{"formula": "a-Ni0.78W0.15Ti0.07", "xc": "ML-DFT (r2SCAN)", "remark": "a learned potential made the glass; the modulus is about 15% above a fully relaxed glass's", "Young's modulus [GPa]": 145}
{"formula": "amorphous W65Ti35", "xc": "ML-DFT (r2SCAN)", "remark": "a learned potential made the glass; the modulus is about 15% above a fully relaxed glass's", "Young's modulus [GPa]": 161}
{"formula": "melt-quenched amorphous Sr0.97H0.03 (ρ = 2.340 g/cm³)", "xc": "ML-r²SCAN+rVV10", "remark": "a learned potential made the glass", "Young's modulus [GPa]": 24.1}
{"formula": "melt-quenched amorphous Ga0.14Te0.6Se0.26", "xc": "ML-r²SCAN+rVV10", "remark": "a learned potential made the glass", "Young's modulus [GPa]": 21.0}
{"formula": "melt-quenched amorphous Hf0.53Sr0.39Si0.08O1.61", "xc": "ML-r²SCAN+rVV10", "remark": "a learned potential made the glass", "Young's modulus [GPa]": 90}
{"formula": "amorphous Ti49Al29Y22 oxide", "xc": "ML-r²SCAN+rVV10", "remark": "a learned potential made the glass", "Young's modulus [GPa]": 129}
{"formula": "amorphous Zr13Se87", "xc": "ML-r²SCAN+rVV10", "remark": "a learned potential made the glass", "Young's modulus [GPa]": 16.3}
{"formula": "amorphous Zr46Sc33Al21 oxide", "xc": "ML-r²SCAN+rVV10", "remark": "a learned potential made the glass", "Young's modulus [GPa]": 141}
{"formula": "amorphous Ta2O5-HfO2 (molar ratio 43.9:56.1)", "xc": "ML-r²SCAN+rVV10", "remark": "a learned potential made the glass", "Young's modulus [GPa]": 109}
{"formula": "melt-quenched amorphous Ga0.45In0.43Ge0.12O1.56", "xc": "ML-r²SCAN+rVV10", "remark": "a learned potential made the glass", "Young's modulus [GPa]": 107}
{"formula": "melt-quenched amorphous Ta0.85Si0.08La0.07O2.39", "xc": "ML-r²SCAN+rVV10", "remark": "a learned potential made the glass", "Young's modulus [GPa]": 86}
{"formula": "melt-quenched amorphous Hf0.72Ta0.2La0.08O2.06", "xc": "ML-r²SCAN+rVV10", "remark": "a learned potential made the glass", "Young's modulus [GPa]": 132}
{"formula": "melt-quenched amorphous Hf0.8W0.14In0.06O2.11", "xc": "ML-r²SCAN+rVV10", "remark": "a learned potential made the glass", "Young's modulus [GPa]": 120}
{"formula": "amorphous W59H17Zr18O6 at 2.380 g/cm³", "xc": "ML-r²SCAN+rVV10", "remark": "a learned potential made the glass", "Young's modulus [GPa]": 197}
{"formula": "amorphous Co63Si12P25", "xc": "ML-DFT (r2SCAN)", "remark": "a learned potential made the glass; the modulus is about 15% above a fully relaxed glass's", "Young's modulus [GPa]": 182}
{"formula": "amorphous Hf44Si30Al26 oxide", "xc": "ML-r²SCAN+rVV10", "remark": "a learned potential made the glass", "Young's modulus [GPa]": 116}
{"formula": "amorphous Hf67Y19Zr14 oxynitride with 23% N", "xc": "ML-r²SCAN+rVV10", "remark": "a learned potential made the glass", "Young's modulus [GPa]": 146}
{"formula": "melt-quenched amorphous Si0.3Zr0.29Al0.24Ti0.17O1.88", "xc": "ML-r²SCAN+rVV10", "remark": "a learned potential made the glass", "Young's modulus [GPa]": 104}
{"formula": "amorphous C77Ge23 oxide", "xc": "ML-r²SCAN+rVV10", "remark": "a learned potential made the glass", "Young's modulus [GPa]": 37.9}
{"formula": "amorphous Si53P47 oxynitride with 62% N", "xc": "ML-r²SCAN+rVV10", "remark": "a learned potential made the glass", "Young's modulus [GPa]": 164}
{"formula": "melt-quenched amorphous silicon aluminum oxynitride (Al/(Si+Al) = 0.32, N/(N+O) = 0.12)", "xc": "ML-r²SCAN+rVV10", "remark": "a learned potential made the glass", "Young's modulus [GPa]": 100}
{"formula": "a-Fe0.87Hf0.13", "xc": "ML-DFT (r2SCAN)", "remark": "a learned potential made the glass; the modulus is about 15% above a fully relaxed glass's", "Young's modulus [GPa]": 137}
{"formula": "melt-quenched amorphous Al0.74Te0.26O1.63", "xc": "ML-r²SCAN+rVV10", "remark": "a learned potential made the glass", "Young's modulus [GPa]": 110}
{"formula": "melt-quenched amorphous hafnium zirconium aluminum oxynitride (Zr/(Hf+Zr+Al) = 0.3, Al/(Hf+Zr+Al) = 0.21, N/(N+O) = 0.16)", "xc": "ML-r²SCAN+rVV10", "remark": "a learned potential made the glass", "Young's modulus [GPa]": 153}
{"formula": "melt-quenched amorphous Zn0.68Ga0.32O1.16", "xc": "ML-r²SCAN+rVV10", "remark": "a learned potential made the glass", "Young's modulus [GPa]": 92}
{"formula": "melt-quenched amorphous Ta0.67Ba0.33O2.005", "xc": "ML-r²SCAN+rVV10", "remark": "a learned potential made the glass", "Young's modulus [GPa]": 63}
{"formula": "amorphous Y68Ti32 oxynitride with 11% N", "xc": "ML-r²SCAN+rVV10", "remark": "a learned potential made the glass", "Young's modulus [GPa]": 117}
{"formula": "melt-quenched amorphous Sn0.05Sb0.45Se0.5", "xc": "ML-r²SCAN+rVV10", "remark": "a learned potential made the glass", "Young's modulus [GPa]": 22.1}
{"formula": "a-Co0.45Zr0.34Mg0.09Si0.12", "xc": "ML-DFT (r2SCAN)", "remark": "a learned potential made the glass; the modulus is about 15% above a fully relaxed glass's", "Young's modulus [GPa]": 112}
{"formula": "melt-quenched amorphous Zr0.67Ta0.3Ti0.03O2.15", "xc": "ML-r²SCAN+rVV10", "remark": "a learned potential made the glass", "Young's modulus [GPa]": 125}
{"formula": "melt-quenched amorphous Ga0.38La0.24Te0.22Se0.16", "xc": "ML-r²SCAN+rVV10", "remark": "a learned potential made the glass", "Young's modulus [GPa]": 47.4}
{"formula": "amorphous Ge43Ir42Zr15 oxynitride with 27% N", "xc": "ML-r²SCAN+rVV10", "remark": "a learned potential made the glass", "Young's modulus [GPa]": 100}